Machine-learning estimates for known or invented materials:

Calculations on Sn4Mg2SrBaO12 in R-3m with ML-r²SCAN+rVV10 yield a predicted energy band gap of 2.78 eV.
With ML-r²SCAN+rVV10, we obtain for a MnF2(110) (P42/mnm)/Mo2C(111) (Pbcn) junction (remark: this method failed a lab check) a work of separation per unit area of 1.50 J/m2.
Calculations on a Ni dopant on a vanadium site in cubic V2HfO7 in Pa-3 with ML-HSE06 hybrid DFT (remark: further charges may be stable) yield a charge-state transition level (0/1+) referenced to the VBM of 1.37 eV.
Calculations on Hf0.73B0.22Zr0.05 metallic glass with ML-r2SCAN meta-GGA (remark: a learned potential made the glass) yield a density (d) of 12.62 g/cm3.
With ML-GW (G0W0 from r²SCAN), we obtain for Pd3P2S8 in P-3m1 a predicted energy band gap of 2.78 eV.
With ML-r2SCAN meta-GGA, we obtain for a dilute Mn solute in Hf in P63/mmc a heat of solution with respect to the pure elemental solute of 0.42 eV.
With ML-r2SCAN meta-GGA, we obtain for Al3CoSi2(111) in Pbcn a surface formation energy of 1.33 J/m2.
With ML-r²SCAN+rVV10, we obtain for Au2KCs3As2 in Cmc21 an electron effective mass of 0.40 m0.
Calculations on NiLaPN(101) in P4/nmm with ML-r2SCAN meta-GGA yield a workfunction of 2.57 eV.
With ML-r²SCAN+rVV10, we obtain for a NiSi(001) (Pnma)/ZnCr2O4(111) (Fd-3m) junction (remark: this method failed a lab check) a work of separation per unit area of 2.42 J/m2.
Calculations on Ti2Cr2BiS8 in Imm2 with ML-r2SCAN meta-GGA yield a plasma energy of 0.75 eV.
With an ML model of a learned potential, we obtain for a-Ga0.44As0.34Ge0.22 a mass per unit volume of 4.85 g/cm3.